# ML estimates for materials that may not exist

We ran an ML model of the study of a defect (r²SCAN, against HSE06's band edges) on Sb incorporated on the S sublattice in monoclinic Bi3(S2O5)(SO3)3F (P2_1, No. 4) (remark: further charges may be stable) and found that its defect formation energy at mid-gap under the most favorable growth conditions is 1.23 eV.
When the (001) surface of Hf2Fe3Si4 (Cmce) is calculated with ML-DFT (r2SCAN), the vacuum work function is 4.16 eV.
We ran ML-DFT (r2SCAN) on rhombohedral Hf(CN2)2 (R-3, No. 148) and found that its bulk modulus B is 38.8 GPa.
We ran ML-DFT (r2SCAN) on the (010) surface of Ca2PbO3 (C2/c) and found that its surface energy per unit area is 0.44 J m⁻².
We ran ML-hybrid DFT (HSE06) on monoclinic SrSnAs2 (C2/c, No. 15) and found that its ε_inf is 9.8.
When monoclinic Au3Mg4Be2 (C2/m, No. 12) is calculated with ML-DFT (r2SCAN), the estimated band gap is 0.00 eV.
When monoclinic Sr3MnTiO7 (P2/m, No. 10) is calculated with ML-DFT (r2SCAN), the hole effective mass is 2.07 mₑ.
When La3Fe8Ni (R-3m) is calculated with ML-DFT (r2SCAN), the bulk modulus B is 87 GPa.
We ran ML-r²SCAN with hybrid band edges on a TixSi1−xO2 (x = 0.9)/3C-SiC gate stack (remark: a learned potential made the glass; this method failed a lab check) and found that its conduction band offset Ec(Ti0.9Si0.1O2) − Ec(3C-SiC) is 0.89 eV.
We ran ML-r²SCAN with hybrid band edges on a Ca0.8Si0.2O1.2/MoS2 monolayer gate stack (remark: a learned potential made the glass; this method failed a lab check) and found that its conduction band offset Ec(Ca0.8Si0.2O1.2) − Ec(MoS2) is 3.44 eV.
When Sr2CaSeS2 (P-421m) is calculated with ML-r²SCAN and r²SCAN+rVV10, the ε(0) is 10.9.
We ran ML-DFT (r2SCAN) on amorphous SiO2/HfO2 with an oxide layer of In, at 10.9×10¹⁴ cations/cm² (remark: a learned potential made the glass; this method failed a lab check; the HfO2 is largely crystalline) and found that its ΔVT is -0.168 V.
When the SiO2/MoNb interface is calculated with ML-DFT (r2SCAN) (remark: a learned potential made the glass; this method failed a lab check), the effective work function is 3.93 eV.
We ran ML-DFT (r2SCAN) on triclinic CuCd3InS5 (P1, No. 1) and found that its ε(0) is 10.1.
We ran ML-r²SCAN+rVV10 on the Cu (111)/SnO2 (100) interface (remark: this method failed a lab check) and found that its ideal work of separation is 1.35 J m⁻².
We ran ML-r²SCAN+rVV10 with HSE06 band edges on a H monovacancy in monoclinic C9H3N3 (P2, No. 3) (remark: further charges may be stable) and found that its (+/0) defect level above the top of the valence band is 0.78 eV.
When rhombohedral Na3Li3Nb2S8 (R3m, No. 160) is calculated with ML-DFT (r2SCAN), the ε_inf is 3.97.
When a rhombohedral Ba2PCl (10-14)/orthorhombic SrHfO3 (001) junction is calculated with ML-r²SCAN+rVV10 with HSE06 band edges, the valence band offset Ev(Ba2PCl) − Ev(SrHfO3) is 2.89 eV.
We ran ML-DFT (r2SCAN) on orthorhombic Sr2FeCuAl4 (Amm2, No. 38) and found that its bulk modulus B is 51.9 GPa.
We ran ML-r²SCAN+rVV10 with HSE06 band edges on a tetragonal NbO2 (100)/trigonal PtS2 (0001) junction and found that its valence band offset Ev(NbO2) − Ev(PtS2) is -0.13 eV.
We ran ML-r²SCAN+rVV10 on the monoclinic Ba5InO6(001) surface (C2/m, No. 12) and found that its vacuum work function is 2.41 eV.
When Bi2NiZrO6 (P21/c) is calculated with ML-hybrid DFT (HSE06), the estimated band gap is 3.81 eV.
When F on Se's site in YPSe3O (P-1) is calculated with ML-hybrid DFT (HSE06) (remark: further charges may be stable), the (+/0) defect level above the top of the valence band is 1.04 eV.
When O incorporated on the C sublattice in tetragonal Al4C2SeS (I-4, No. 82) is calculated with ML-r²SCAN with HSE06 band edges (remark: further charges may be stable), the (+/0) defect level above the top of the valence band is 2.03 eV.
We ran ML-GW (G0W0 from r²SCAN) on FrTl2F7 (Cmmm) and found that its estimated band gap is 4.91 eV.
We ran ML-r²SCAN+rVV10 on the AgMg (110)/YTaO4 (010) interface (remark: this method failed a lab check) and found that its ideal work of separation is 0.67 J m⁻².
When rhombohedral Sn3Mo(PO4)6 (R3, No. 146) is calculated with ML-DFT (r2SCAN), the ε_inf is 3.08.
We ran ML-r²SCAN+rVV10 with HSE06 band edges on the Ni (111)/CaWO4 (112) interface and found that its electron barrier height is 1.42 eV.
We ran ML-r²SCAN+rVV10 on glassy Al2O3-Ta2O5-TiO2 (14.8 mol% Ta2O5 and 14.8 mol% TiO2, balance Al2O3) (remark: a learned potential made the glass) and found that its formation energy is -3.20 eV atom⁻¹.
When tetragonal ThNi2B2N (I4/mmm, No. 139) is calculated with ML-DFT (r2SCAN), the room-temperature resistivity is 23.5 μΩ-cm.
We ran ML-r²SCAN and HSE06 on Sr2NdRuO6 (C2/m) and found that its ε(0) is 23.6.
We ran ML-RPBE on the tetragonal Fe6CoPt(101) surface (P4/mmm, No. 123) and found that its CO adsorption energy (RPBE) is -1.38 eV.